## tetragonal V4FeSi (P4/mbm)
ML-DFT-r2SCAN results
volume: 13 A^3/atom

## hexagonal Ti6GePo2 (P-62m)
ML-DFT-r2SCAN results
interband ε2 at 1 eV: 40